Surrogate-model predictions

According to ML-r²SCAN+rVV10, Pm-3m NdCd(111) on R-3c Al2O3(0001) (remark: this method failed a lab check: work of separation) has a work of interfacial separation of 2.18 J m-2.

According to ML-r²SCAN+rVV10, an orthorhombic Na3AgO2(110)/cubic BaSnO3(110) stack has a work of interfacial separation of 1.32 J m-2.

At the ML-r²SCAN+rVV10 level, an orthorhombic Ag3Sn(001)/tetragonal CuAu(001) stack shows a work of interfacial separation of 2.6 J m-2.

According to ML-r²SCAN+rVV10, Fm-3m LiBr(100) on F-43m ZnTe(100) has a work of interfacial separation of 0.24 J m-2.

According to ML-r²SCAN+rVV10, R-3m KErS2(10-14) on R-3 MgPdF6(01-12) has a work of interfacial separation of 0.91 J m-2.

At the ML-r²SCAN+rVV10 level, Pm-3m CoAl(110) on I4/m Nb21S8(110) shows a work of interfacial separation of 3.73 J m-2.

According to ML-r²SCAN+rVV10, Pnnm OsAs2(010) on I41/amd ThSiO4(110) has a work of interfacial separation of 1.34 J m-2.

According to ML-r²SCAN+rVV10, Fm-3m NbN(100) on P63/mmc Ta2GaC(0001) has a work of interfacial separation of 3.46 J m-2.

According to ML-r²SCAN+rVV10, a hexagonal NiSb(0001)/hexagonal Zr(10-11) stack has a work of interfacial separation of 4.1 J m-2.

At the ML-r²SCAN+rVV10 level, a hexagonal ScB2(0001)/cubic HfN(100) stack shows a work of interfacial separation of 4.1 J m-2.

At the ML-r²SCAN+rVV10 level, Im-3m Ta(110) on Pm-3m YbIn(100) shows a work of interfacial separation of 2.94 J m-2.

At the ML-r²SCAN+rVV10 level, Fm-3m LaS(100) on Pnma YF3(010) (remark: this method failed a lab check: work of separation) shows a work of interfacial separation of 0.76 J m-2.

According to ML-r²SCAN+rVV10, a body-centered tetragonal In(101)/hexagonal Sc5Ge3(0001) stack has a work of interfacial separation of 2 J m-2.

According to ML-r²SCAN+rVV10, a tetragonal TiAlN2(001) [rock salt (100)]/rock-salt KI(110) stack (remark: this method failed a lab check: work of separation) has a work of interfacial separation of 0.4 J m-2.

According to ML-r²SCAN+rVV10, a cubic Ta3Al2C(100)/rhombohedral Y2C(10-14) stack has a work of interfacial separation of 2.96 J m-2.

According to ML-r²SCAN+rVV10, Fm-3m SrF2(110) on P63/mmc YCuO2(11-20) has a work of interfacial separation of 0.96 J m-2.

According to ML-r²SCAN+rVV10, a rhombohedral CaPtF6(01-12)/trigonal BaMg2Bi2(0001) stack has a work of interfacial separation of 1.08 J m-2.

According to ML-r²SCAN+rVV10, a rhombohedral SnSb2Te4(0001)/cubic CeO2(110) stack has a work of interfacial separation of 0.39 J m-2.

At the ML-r²SCAN+rVV10 level, the B-terminated AlB2(0001) (aluminium diboride structure)/Os(0001) interface (remark: this method has passed no lab check, and failed one on pairs that react) shows a work of separation (WoS) of 3.97 J m-2.

According to ML-r²SCAN+rVV10, I41/amd ThCl4(001) on P213 FeSi(100) has a work of interfacial separation of 0.77 J m-2.

At the ML-r²SCAN+rVV10 level, Pnma IrGe(001) on I41md NbP(001) shows a work of interfacial separation of 3.79 J m-2.

According to ML-r²SCAN+rVV10, a hexagonal Pt2Ge(11-21)/cubic Sc3InN(110) stack has a work of interfacial separation of 3.29 J m-2.

At the ML-r²SCAN+rVV10 level, a trigonal Ge2As2Te5(0001)/trigonal SnS2(0001) stack shows a work of interfacial separation of 0.25 J m-2.

According to ML-r²SCAN+rVV10, P6/mmm YCo5(0001) on P6222 NbGe2(0001) has a work of interfacial separation of 4.26 J m-2.

According to ML-r²SCAN+rVV10, Fm-3m LaSe(100) on P42/mnm IrO2(100) has a work of interfacial separation of 3.44 J m-2.

At the ML-r²SCAN+rVV10 level, Im-3m V(100) on P63/mmc Ti2AlN(0001) shows a work of interfacial separation of 4.13 J m-2.

At the ML-r²SCAN+rVV10 level, a monoclinic Sr2Ru3O10(10-1)/tetragonal TiAl3(001) stack shows a work of interfacial separation of 5.12 J m-2.

At the ML-r²SCAN+rVV10 level, a tetragonal Mo5Si3(110)/cubic OsSi(110) stack (remark: this method failed a lab check: work of separation) shows a work of interfacial separation of 5.05 J m-2.

At the ML-r²SCAN+rVV10 level, a hexagonal Pd2Si(0001)/trigonal Co2AlSi2(0001) stack shows a work of interfacial separation of 3.18 J m-2.

According to ML-r²SCAN+rVV10, a β′-TaRu(111)/β′-NbRu(111) stack has a work of interfacial separation of 6.15 J m-2.

According to ML-r²SCAN+rVV10, a tetragonal MoO2(100)/orthorhombic BaBr2(001) stack (remark: this method failed a lab check: work of separation) has a work of interfacial separation of 0.36 J m-2.

At the ML-r²SCAN+rVV10 level, Imm2 Cu2SnTe3(101) on Fm-3m Cs2TeBr6(111) (remark: this method failed a lab check: work of separation) shows a work of interfacial separation of 0.26 J m-2.